# Surrogate-model predictions for known or invented materials

compound, symmetry, method, remark, estimated E_gap [eV]
Ca4RuZn, "C2/c, #15", ML-r2SCAN, -, 0.00
Tb2Pd4AuAs3, "P-4m2, #115", ML-r2SCAN, 4f levels left out, 0.00